Estimates for ideal, clean interfaces

crystal	theory	remark	work of separation [J/m²]
Cmcm YBO3(100) on Pm-3m Na3OCl(110)	ML-r²SCAN+rVV10	-	1.8
Pm-3m Ti3AlN(110) on I4/mmm La2O2Te(103)	ML-r²SCAN+rVV10	this method failed a lab check: work of separation	1.9